Task: estimate the ML-r²SCAN with hybrid band edges result for an amorphous AlDyO3/single-layer MoS2 stack (remark: a learned potential made the glass; this method failed a lab check; 4f levels left out).
Answer: barrier height for electrons going from MoS2 to AlDyO3 3.13 eV